We used a machine-learned model to estimate what the named method would give for every value below; these are not calculations or measurements. Some random noise has been added.

For reference, the ML-predicted HSE06 pair binding energy (energy of the isolated neutral defects minus that of the neutral pair) for a complex of one Ni atom in place of a host Ge atom and one O atom in an interstitial position at nearest-neighbour separation in SiGe, ordered as zinc blende (the real alloy is random) is 0.4 eV.
Q: What is the ML-predicted HSE06 trap binding energy (last interstitial only, all species neutral, positive if trapped) for Si containing interstitial Pt attached to a vacancy decorated with one N on adjacent substitutional sites? A: about 4.44 eV.
Using ML-predicted HSE06, we find that the defect-defect binding energy for the first-neighbour pair formed by Zn occupying one Si site and Ag at an interstitial site in silicon (remark: all defects neutral) is 1.8 eV.
For the binding energy (energy released when two neutral defects form a neutral pair) for a defect pair in SiGe, ordered as zinc blende (the real alloy is random) with a vacancy left by a missing Si atom next to Al at a site normally held by Si, the ML-predicted HSE06 value is 0.8 eV.
The ML-predicted HSE06 result for the total complex binding energy (summed formation energies of the neutral constituents minus that of the neutral cluster) of the vacancy-dopant cluster Mg2Te2V in Ge (Fd-3m) is 6.9 eV.
For Si (Fd-3m) containing one Sc atom in an interstitial position attached to a vacant site bordered by four B in substitutional positions, the attachment energy (one extra neutral interstitial joining a neutral cluster, positive if bound) expected from ML-predicted HSE06 is 4.0 eV.
Method: ML-predicted HSE06; property: defect binding energy (pair and separate parts all uncharged, positive means bound); structure: a pair of adjacent defects in SiGe (F-43m) comprising Mg at a site normally held by Ge and the Cr_Si substitutional defect; value: 1.4 eV.
Within ML-predicted HSE06, the trapping energy (energy released when the neutral cluster binds one more neutral interstitial) for a vacancy with two Sn on neighbouring lattice sites in silicon after capturing an extra Pd atom between lattice sites comes to 2.7 eV.
The ML-predicted HSE06 prediction for the interstitial trapping energy of the O_i defect added to a monovacancy with four Al substituted in its first shell in germanium (remark: all defects neutral) is about 4.57 eV.
Entry for B occupying one Ge site adjacent to interstitial B in SiGe: ML-predicted HSE06 binding energy (cost of moving the two defects far apart, all species neutral) = 2.3 eV.
The short answer is that the ML-predicted HSE06 trap binding energy (last interstitial only, all species neutral, positive if trapped) for an interstitial Ta atom added to a monovacancy with one S substituted in its first shell in Si (Fd-3m) is 2.91 eV.
The value we adopt for the ML-predicted HSE06 cluster binding energy (isolated neutral vacancy and dopants minus the neutral cluster) of a monovacancy with one Mg and three S substituted in its first shell in Si (Fd-3m) is 9.8 eV.
